Output of a DFT surrogate for known or invented materials.

Formula & Method & Remark & W_sep [J m-2] \\
\hline
SrF2 (111) (fluorite type) with a Co (0001) overlayer & ML-r2SCAN+rVV10 & this method failed a lab check & 0.5 \\